Surrogate-model predictions for known or invented materials:

| crystal | symmetry | case | functional | remark | result |
|---|---|---|---|---|---|
| Nb₂O₅(001)/BaS(100) stack | - | - | ML-r²SCAN+rVV10 with HSE06 band edges | - | band offset VBM(Nb₂O₅) − VBM(BaS) -2.63 eV |
| LaMn₂GeSi | I4mm | - | ML-r²SCAN | - | E_form -0.62 eV atom⁻¹ |
| amorphous 95HfO2-5ZnO (mol%) | - | - | ML-r²SCAN with HSE06's shift | a learned potential made the glass; this method failed a lab check | estimated Tauc-plot optical bandgap 5.41 eV |
| Zn₄TeSe₂S | I4̄2m | - | ML-HSE06 | - | estimated VBM–CBM gap 2.37 eV |
| PbDyO₂Cl | P4/mmm | - | ML-r²SCAN | - | total (electronic + ionic) dielectric constant 35.5 |
| AlP/GaAsP (P content 12.5%), pseudomorphic on GaAs(110) | - | - | ML-HSE06 with spin–orbit coupling | this method failed a lab check | band offset CBM(GaAs₀.₈₇₅P₀.₁₂₅) − CBM(AlP) 0.25 eV |
| PrSiPt₆ | Fm3̄m | - | ML-r²SCAN | - | compression modulus 205 GPa |
| ZnP2S6 | C2/c | Al on Zn's site, in the growth that favours it most | ML-r²SCAN with HSE06 band edges | further charges may be stable | energy of defect formation with the Fermi level at the gap centre 0.94 eV |
| amorphous Sb58B23Al14Ti5 oxide | - | - | ML-r²SCAN | a learned potential made the glass | zero-frequency dielectric constant 11.7 |
| RbNdS₂(101̄4)/ZnGa₂O₄(100) stack | - | - | ML-r²SCAN+rVV10 with HSE06 band edges | 4f levels left out | band offset VBM(RbNdS₂) − VBM(ZnGa₂O₄) 2.17 eV |
| In₂Se₃(101̄0)/NaNO₃(101̄4) stack | - | - | ML-r²SCAN+rVV10 with HSE06 band edges | - | band offset VBM(In₂Se₃) − VBM(NaNO₃) 2.52 eV |
| amorphous Al52Si23La16Sc9 oxide | - | - | ML-r²SCAN | a learned potential made the glass | formation energy per atom (ΔE_f) -3.25 eV atom⁻¹ |
| Ag₂HgSbTeSe₃ | Cm | (201) face | an ML model of the study of adsorption in HSE06 (starting from r²SCAN+rVV10's structures) | - | CO adsorption energy (HSE06) -0.18 eV |
| La₂GaCuSi₂As₁₄ | P1 | - | ML-HSE06 | - | estimated VBM–CBM gap 0.69 eV |
| Mg₃NiGe₂O₈ | P1 | magnesium diffusion via vacancies, ion charge: 2, path: the easiest | ML-HSE06 on a learned potential's paths | - | migration energy ΔE_m 1.02 eV |
| Ca₁₁H₁₀RuPb₃ | Cmcm | temp. 300 K | ML-r²SCAN | - | κ_lat without phonon-isotope scattering 1.74 W m⁻¹ K⁻¹ |
| Ba₈AuAs₅ | I4̄ | - | ML-r²SCAN+rVV10 | - | shear modulus μ 19.2 GPa |
| Sm2WPt | Fm-3m | - | ML-r²SCAN | 4f levels left out | estimated VBM–CBM gap 0.00 eV |
| SrSnO₃/CaHf₀.₅Ti₀.₅O₃, pseudomorphic on KTaO₃(001) | - | - | an ML model of a dielectric-dependent hybrid with spin–orbit coupling | this method failed a lab check | band offset CBM(CaHf₀.₅Ti₀.₅O₃) − CBM(SrSnO₃) 0.82 eV |
| Cu₂GeI₄ | P3̄m1 | (011̄2) face, from the bulk band edges | ML-HSE06 | - | valence band maximum below the vacuum level 5.82 eV |
| IrTaO4 | P2/c | - | ML-HSE06 | - | estimated VBM–CBM gap 2.52 eV |
| Co(0001)–Ca-terminated orthorhombic perovskite-structured CaZrO₃(010) interface | - | - | ML-r²SCAN+rVV10 with HSE06 band edges | - | electron barrier height 1.93 eV |
| Ti₂NiRu | P4/mmm | - | ML-r²SCAN | - | compression modulus 196 GPa |
| K₄Eu₂Si₂Se₅S₅ | Amm2 | - | ML-HSE06 | - | high-frequency dielectric constant ε_∞ 4.36 |
| Sc₂HfSi₂ | P4/mbm | silicon hopping between interstitial positions, path: the easiest | ML-r²SCAN on a learned potential's paths | - | migration energy ΔE_m 1.06 eV |
| AgCr₂Se₄ | Fd3̄m | - | ML-r²SCAN | without LO-TO splitting | highest Γ-point phonon frequency 274 cm-1 |
| Ag₂TeSeS₂ | Cc | - | ML-r²SCAN and r²SCAN+rVV10 | - | total (electronic + ionic) dielectric constant 15.0 |
| Bi₂Te₂Se | R3̄m | - | ML-r²SCAN+rVV10 | - | mean linear CTE at 300 K 13.5 ppm/K |
| Fe₂B(101) on top of Si₃Ge(110) [diamond structure (100)] | - | - | ML-r²SCAN+rVV10 | this method failed a lab check | ideal work of separation 3.08 J/m² |
| β-Al0.75In0.5Ga0.75O3/β-In0.5Ga1.5O3 on β-Al0.5Ga1.5O3(001) | - | - | an ML model of a dielectric-dependent hybrid with spin–orbit coupling | this method failed a lab check | band offset CBM(β-In₀.₅Ga₁.₅O₃) − CBM(β-Al₀.₇₅In₀.₅Ga₀.₇₅O₃) -0.37 eV |
| 6H-SiC(0001)/RhTe₂ interface | - | - | ML-r²SCAN with HSE06 band edges | this method failed a lab check | electron barrier height 0.93 eV |
| HoCu₄Al₈ | I4/mmm | - | ML-r²SCAN | - | compression modulus 115 GPa |